According to ML-r2SCAN meta-GGA, Co69B13Zr18 metallic glass (remark: a learned potential made the glass) has a density of 8.03 g/cm³.
At the ML-r2SCAN+rVV10 level, amorphous 34.2Bi2O3–65.8TiO2 (mol%) (remark: a learned potential made the glass) shows a density of 6.79 g/cm³.
At the ML-r2SCAN+rVV10 level, amorphous 64.9WO3–24.3In2O3–6.1Ga2O3–4.7Al2O3 (mol%) (remark: a learned potential made the glass) shows a density of 6.07 g/cm³.
According to ML-r2SCAN+rVV10, amorphous Hf65K25Nb10 oxide (remark: a learned potential made the glass) has a density of 7.38 g/cm³.
According to ML-r2SCAN meta-GGA, amorphous Fe58P31Mg11 (remark: a learned potential made the glass) has a density of 5.86 g/cm³.
According to ML-r2SCAN meta-GGA, Fe71B23P6 metallic glass (remark: a learned potential made the glass) has a density of 7.10 g/cm³.
At the ML-r2SCAN+rVV10 level, amorphous 33.3P2O5–34.7MgO–32SiO2 (mol%) (remark: a learned potential made the glass) shows a density of 2.54 g/cm³.
According to ML-r2SCAN+rVV10, a-Ge42B11Te47 (remark: a learned potential made the glass) has a density of 5.25 g/cm³.
According to ML-r2SCAN+rVV10, amorphous Ga42Ni33Si25 oxide (remark: a learned potential made the glass) has a density of 4.28 g/cm³.
At the ML-r2SCAN meta-GGA level, W62La38 metallic glass (remark: a learned potential made the glass) shows a density of 11.51 g/cm³.
At the ML-r2SCAN+rVV10 level, amorphous In53Si31Sn16 oxide (remark: a learned potential made the glass) shows a density of 5.44 g/cm³.
At the ML-r2SCAN+rVV10 level, amorphous 34.2Al2O3–36.2HfO2–29.5SiO2 (mol%) (remark: a learned potential made the glass) shows a density of 4.92 g/cm³.
According to ML-r2SCAN meta-GGA, amorphous Ti36C64 (remark: a learned potential made the glass) has a density of 4.65 g/cm³.
At the ML-r2SCAN+rVV10 level, amorphous 45.2HfO2–40.9ZrO2–7.5Y2O3–6.5TiO2 (mol%) (remark: a learned potential made the glass) shows a density of 7.09 g/cm³.
At the ML-r2SCAN+rVV10 level, a-Al0.56Lu0.44O0.704N0.531 (remark: a learned potential made the glass) shows a density of 6.38 g/cm³.
According to ML-r2SCAN+rVV10, amorphous 34.9Ga2O3–28.3Al2O3–25.5In2O3–11.3ZnO (mol%) (remark: a learned potential made the glass) has a density of 5.14 g/cm³.